ML-r²SCAN+rVV10 predicts that a-B-Si-Al-O-N (cation ratio B:Si:Al = 64:27:9, N/(N+O) = 0.29) (remark: a learned potential made the glass) has a formation energy of -2.14 eV/atom.

ML-r²SCAN+rVV10 predicts that a-B₀.₅₈Mg₀.₃Ge₀.₁₂Ox (remark: a learned potential made the glass) has a formation energy of -2.53 eV/atom.

ML-r²SCAN predicts that Co–Nb–Si metallic glass (71 at.% Co, 14 at.% Nb and 15 at.% Si) (remark: a learned potential made the glass) has a formation energy of -0.07 eV/atom.

ML-r²SCAN+rVV10 gives a-Zn₀.₄₉Ti₀.₂₄Ba₀.₁₄B₀.₁₃Ox (remark: a learned potential made the glass) a formation energy of -2.47 eV/atom.

ML-r²SCAN+rVV10 gives a-Si₀.₆₇Ba₀.₁₄Al₀.₁₂K₀.₀₇Ox (remark: a learned potential made the glass) a formation energy of -3.06 eV/atom.

ML-r²SCAN+rVV10 predicts that amorphous Si50Al44Ti6 oxide (remark: a learned potential made the glass) has a formation energy of -3.05 eV/atom.

ML-r²SCAN+rVV10 gives a-B₀.₇₀₈C₀.₂₉₂:H (11 at.% H, 1.436 g/cc) (remark: a learned potential made the glass) a formation energy of 0.34 eV/atom.

ML-r²SCAN gives Ni–W–P metallic glass (60 at.% Ni, 27 at.% W and 13 at.% P) (remark: a learned potential made the glass) a formation energy of -0.04 eV/atom.

ML-r²SCAN+rVV10 gives a-Si₀.₆₈K₀.₁₈Na₀.₁₄Ox (remark: a learned potential made the glass) a formation energy of -2.83 eV/atom.

ML-r²SCAN+rVV10 gives amorphous Si77H23 at 1.986 g/cm³ (remark: a learned potential made the glass) a formation energy of 0.23 eV/atom.

ML-r²SCAN+rVV10 predicts that a-SiMgOx (Si:Mg = 97:3) (remark: a learned potential made the glass) has a formation energy of -2.97 eV/atom.

ML-r²SCAN+rVV10 predicts that a-Mg₀.₄₂Si₀.₃₈La₀.₂Ox (remark: a learned potential made the glass) has a formation energy of -3.19 eV/atom.

ML-r²SCAN+rVV10 gives Mg–Si–C metallic glass (69 at.% Mg, 23 at.% Si and 8 at.% C, 2.234 g/cc) (remark: a learned potential made the glass) a formation energy of 0.15 eV/atom.

ML-r²SCAN+rVV10 predicts that amorphous Ga52W25Al23 oxide (remark: a learned potential made the glass) has a formation energy of -2.29 eV/atom.

ML-r²SCAN+rVV10 gives amorphous tellurium-selenium (30 at.% Te and 70 at.% Se) (remark: a learned potential made the glass) a formation energy of 0.10 eV/atom.

ML-r²SCAN+rVV10 predicts that a-Si-Zr-O-N (cation ratio Si:Zr = 97:3, N/(N+O) = 0.65) (remark: a learned potential made the glass) has a formation energy of -1.66 eV/atom.